- GaGe2Pt7 (P21): ML-DFT-r2SCAN plasma energy in r2SCAN 3.02 eV
- Sc14TiSe6S14 (P-6): ML-r2SCAN+rVV10 plasma frequency 1.36 eV
- Al5LaMn2 (I4/mmm): ML-DFT-r2SCAN plasma frequency 2.79 eV
- BiGe3Pd4Y2 (P-4m2): ML-DFT-r2SCAN plasma frequency 4.63 eV
- N3O17Ra6Sb7Zr2 (P4/mmm): ML-DFT-r2SCAN plasma frequency 1.62 eV
- AlCoRu2 (Immm): ML-DFT-r2SCAN plasma frequency 4.51 eV
- Sc20Si3Ge2O15 (C2/m): ML-DFT-r2SCAN plasma frequency 2.24 eV
- As4MgV3 (P-3m1): ML-DFT-r2SCAN plasma frequency 1.70 eV
- niobium subnitride (Pnnm): ML-DFT-r2SCAN plasma frequency 4.73 eV
- Cu3GeLa (Cmcm): ML-DFT-r2SCAN plasma frequency 3.70 eV
- Al2InY6 (Immm): ML-DFT-r2SCAN plasma frequency 1.39 eV
- Mg5ScSi (P4/mmm): ML-DFT-r2SCAN plasma frequency 4.40 eV
- CuAgAu6 (P4/mmm): ML-DFT-r2SCAN plasma frequency 8.00 eV
- CaLa2Te4Y (P2/m): ML-r2SCAN+rVV10 plasma frequency 3.91 eV
- Ca2Ir2Mg3 (C2/m): ML-DFT-r2SCAN plasma frequency 3.67 eV
- GeMo4Si3Y2 (P-4m2): ML-DFT-r2SCAN plasma frequency 3.11 eV
- GaIn8Sn5 (I-4): ML-DFT-r2SCAN plasma frequency 4.57 eV
- MgPt6S4 (P21/m): ML-DFT-r2SCAN plasma frequency 2.42 eV
- Ca2RhPt3Sb4 (P-4m2): ML-DFT-r2SCAN plasma frequency 3.97 eV
- Gd2ZnGe4IrPt3 (P-4m2): ML-DFT-r2SCAN plasma frequency 4.08 eV
- Be8CoNi4 (C2/m): ML-DFT-r2SCAN plasma frequency 4.48 eV
- C9Mo2Zr8 (Pm-3m): ML-r2SCAN, from the Fermi surface mean plasma frequency 3.27 eV
- GaNb2Sr (P4/mmm): ML-DFT-r2SCAN plasma frequency 3.91 eV
- Cu3Tb8Te16 (P1): ML-r2SCAN+rVV10 plasma frequency 2.09 eV